Neural-network predictions for known or invented materials (not simulated directly):

[ML-r2SCAN0] ZrSiO4 (zirconium(IV) silicate) (I41/amd), neutral missing O atom, O-rich: defect formation energy = 6.13 eV
[ML-HSE06] TaSbO5 (Cc), neutral missing O atom, O-rich: defect formation energy = 2.59 eV
[ML-r2SCAN] Zr3Ti2Be5N10 (P-1), neutral N vacancy, N-rich: defect formation energy = 2.71 eV
[ML-r2SCAN] Ni2TiY (P4/mmm), neutral missing Y atom, Y-rich: defect formation energy = 2.11 eV
[ML-r2SCAN] Ga5Ni2La (Immm), neutral missing Ni atom, Ni-rich: defect formation energy = 1.26 eV
[ML-r2SCAN] Ga2Pt2Sb (P63/mmc), neutral missing Pt atom, Pt-rich: defect formation energy = 1.59 eV
[ML-r2SCAN] Ho2Si4NiIr (P4/n), neutral missing Si atom, Si-rich: defect formation energy = 1.57 eV
[ML-r2SCAN] CaCu2Se2 (P-3m1), neutral Se vacancy, Se-rich: defect formation energy = 3.19 eV
[ML-r2SCAN] Pt5MgP (P4/mmm), neutral missing Mg atom, Mg-rich: defect formation energy = 3.96 eV
[ML-r2SCAN] RbMgBi (P4/nmm), neutral Mg vacancy, Mg-rich: defect formation energy = 2.40 eV
[ML-r2SCAN] Mo7VS16 (P-6m2), neutral missing S atom, S-rich: defect formation energy = 2.50 eV
[ML-r2SCAN] HfAlBN (P-3m1), neutral N vacancy, N-rich: defect formation energy = 3.61 eV
[ML-r2SCAN+rVV10] Bi2BaTe4 (R-3m), neutral missing Te atom, Te-rich: defect formation energy = 2.01 eV
[ML-r2SCAN] Cu2AgTeO6 (C2/c), neutral missing Cu atom, Cu-rich: defect formation energy = 2.98 eV
[ML-r2SCAN] Sn2Ag4Sr (I4/mcm), neutral missing Sn atom, Sn-rich: defect formation energy = 1.26 eV
[ML-r2SCAN] ZnUSe4 (Cmmm), neutral Se vacancy, Se-rich: defect formation energy = 1.18 eV
[ML-r2SCAN] CaCu2P2 (I4/mmm), neutral P vacancy, P-rich: defect formation energy = 0.93 eV
[ML-r2SCAN] CoCrSi (Pnma), neutral missing Cr atom, Cr-rich: defect formation energy = 2.30 eV
[ML-r2SCAN] ZrCu2O3 (P-3), neutral missing Zr atom, Zr-rich: defect formation energy = 9.03 eV
[ML-r2SCAN] Y2Ir2O7 (Fd-3m), neutral O vacancy, O-rich: defect formation energy = 3.92 eV
[ML-r2SCAN] LaBe2LiO4 (P-1), neutral missing O atom, O-rich: defect formation energy = 6.92 eV
[ML-r2SCAN] Si4TaN3 (C2/m), neutral N vacancy, N-rich: defect formation energy = 3.33 eV
[ML-r2SCAN+rVV10] H6C5N3ClO3 (Pbca), neutral missing H atom, H-rich: defect formation energy = 2.06 eV
[ML-r2SCAN] SrCuAs2O7 (P21/c), neutral O vacancy, O-rich: defect formation energy = 2.07 eV